Machine-learning estimates, not calculations

Formula & Method & Remark & Work of separation per unit area [J/m2] \\
\hline
Fm-3m CoSi2(111) on Fm-3m SrSe(100) & surrogate r2SCAN+rVV10 & this method failed a lab check: work of separation & 0.68 \\
rhombohedral B$_{6}$O (01$\bar{1}$2) with a cubic ThN (100) overlayer & surrogate r2SCAN+rVV10 & this method failed a lab check: work of separation & 3.3 \\
cubic LaZn (100) with a cubic LaPd$_{3}$ (100) overlayer & surrogate r2SCAN+rVV10 & - & 3.45 \\
hexagonal Lu (10$\bar{1}$1) with a hexagonal Ru (10$\bar{1}$0) overlayer & surrogate r2SCAN+rVV10 & - & 4.59 \\